# Surrogate-model predictions (not calculations)

| formula | symmetry | case | theory | remark | result |
|---|---|---|---|---|---|
| triclinic RbKPbSnBr2Cl4 | P-1 | S_Cl | an ML model of the study of a defect (r2SCAN+rVV10, against HSE06's band edges, with one trapped carrier's self-interaction removed) | further charges may be stable | ΔHf of the defect at EF = E_VBM + Eg/2 in its most favorable growth limit 0.06 eV |
| monoclinic RbSi3Sb3P15Pd | P21/c | - | ML-HSE06 hybrid DFT | - | optical permittivity ε_opt 9.8 |
| amorphous Hf0.87Lu0.09Zr0.04O0.782N0.782 | - | - | ML-r2SCAN+rVV10 | a learned potential made the glass | density (d) 9.91 g/cm3 |
| monolayer PtTe2 on Au(110) | - | - | ML-r2SCAN+rVV10 with HSE06 band edges | this method failed a lab check | n-type SBH 0.74 eV |
| AgGaAsSe4 | Immm | - | ML-r2SCAN+rVV10 | - | bare plasma frequency ωpl 2.70 eV |
| a-Be0.5Hf0.5O0.91N0.39 on a 4H-SiC substrate | - | - | ML-r2SCAN with hybrid band edges | a learned potential made the glass; this method failed a lab check | conduction band offset of the insulator with respect to the semiconductor 0.54 eV |
| orthorhombic SeCrO4(110) surface | Imma | - | ML-r2SCAN meta-GGA | - | valence band maximum below the vacuum level 6.15 eV |
| amorphous B65Y35 oxide | - | - | ML-r2SCAN+rVV10 | a learned potential made the glass | Young's modulus E 80 GPa |
| molybdenum disulfide (0001) [P63/mmc]/germanium selenide (001) [Pnma] heterojunction | - | - | ML-r2SCAN+rVV10 with HSE06 band edges | - | valence band offset of the film with respect to the substrate -0.67 eV |
| amorphous 55.3Ta2O5·21.1TiO2·16.3SiO2·7.3Ga2O3 | - | - | ML-r2SCAN+rVV10 | a learned potential made the glass | formation energy -2.97 eV atom⁻¹ |
| monoclinic Sr3ZnB5O10(PO4) | P21 | at T = 300 K | ML-r2SCAN meta-GGA | - | isotopically pure lattice thermal conductivity 1.96 W/m·K |
| HfSiS/bismuth telluride monolayer contact | - | - | ML-r2SCAN+rVV10 with HSE06 band edges | this method failed a lab check | n-type SBH -0.31 eV |
| a-SiO2/a-HfO2 interface with Ba–In oxide interlayer (cation ratio 50:50) | - | - | ML-r2SCAN meta-GGA | a learned potential made the glass; this method failed a lab check; the HfO2 is largely crystalline | ΔVT -0.909 V |
| amorphous 40.3Ga2O3·50.7ZrO2·9Ta2O5 | - | - | ML-r2SCAN+rVV10 | a learned potential made the glass | density (d) 5.72 g/cm3 |
| cubic NaAg3GeS4(110) surface | P-43m | - | ML-r2SCAN meta-GGA | - | specific surface energy 0.35 J/m2 |
| junction between GaAs1−xPx (x = 0.9375) and InxGa1−xP (x = 0.1875), coherently strained to (001)-oriented Si | - | - | ML-HSE06+SOC | this method failed a lab check | valence band offset of the first layer with respect to the second layer -0.02 eV |
| hexagonal intermetallic ErZnIr(010) surface | P-62m | - | ML-r2SCAN meta-GGA | - | specific surface energy 1.48 J/m2 |
| orthorhombic strontium cadmium lead chloride SrCd6Pb2Cl18 | I212121 | - | ML-r2SCAN and r2SCAN+rVV10 | - | low-frequency dielectric constant 12.8 |
| germanium nitride (10-10) [P31c]/ruthenium diantimonide (101) [Pnnm] heterojunction | - | - | ML-r2SCAN+rVV10 with HSE06 band edges | - | valence band offset of the film with respect to the substrate -1.41 eV |
| amorphous 46Ga2O3·27Nb2O5·27B2O3 | - | - | ML-r2SCAN meta-GGA | a learned potential made the glass | dielectric constant κ (static) 10.7 |
| amorphous Zr0.47Al0.32Hf0.21O1.338N0.335 | - | - | ML-r2SCAN+rVV10 | a learned potential made the glass | formation energy -3.11 eV atom⁻¹ |
| trigonal vanadium ruthenium boride VRu15B24 | P3m1 | - | ML-r2SCAN meta-GGA | - | bulk elastic modulus 319 GPa |
| junction between β-(AlxGa1−x)2O3 (x = 0.75) and β-(AlxIn1−x)2O3 (x = 0.75), coherently strained to (001)-oriented β-Ga2O3 | - | - | an ML model of a dielectric-dependent hybrid+SOC | this method failed a lab check | conduction band offset of the second layer with respect to the first layer -0.44 eV |
| NaBNH5 | Imma | - | ML-r2SCAN meta-GGA | - | optical permittivity ε_opt 2.33 |
| orthopyroxene magnesium metagermanate | - | Co_Mg | ML-HSE06 hybrid DFT | further charges may be stable | (0/-) thermodynamic transition level above the valence band edge 5.02 eV |
| tetragonal intermetallic La2ScCu(001) surface | P4mm | - | ML-r2SCAN meta-GGA | - | specific surface energy 0.78 J/m2 |
| a-SiO2/a-HfO2 interface with Ce–Tl oxide interlayer (cation ratio 75:25) | - | - | ML-r2SCAN meta-GGA | a learned potential made the glass; this method failed a lab check; the HfO2 is largely crystalline | ΔVT -0.573 V |
| a-B0.6Hf0.4O1.7 on a SiGe3 substrate | - | - | ML-r2SCAN with hybrid band edges | a learned potential made the glass; this method failed a lab check | conduction band offset of the insulator with respect to the semiconductor 3.09 eV |
| tetragonal intermetallic Cr4MnRh15(001) surface | P4/mmm | - | ML-r2SCAN meta-GGA | - | vacuum work function 4.50 eV |
| orthorhombic strontium copper tin oxide Sr7Cu16SnO24 | Pmm2 | - | ML-r2SCAN+U | - | bulk elastic modulus 102 GPa |
| triclinic Na4Ge2Te5(11-1) surface | P-1 | - | ML-r2SCAN+rVV10 | - | valence band maximum below the vacuum level 4.75 eV |
| ZrNi/InAlAs2(110) stack | - | - | ML-r2SCAN with HSE06 band edges | this method failed a lab check | n-type SBH 0.39 eV |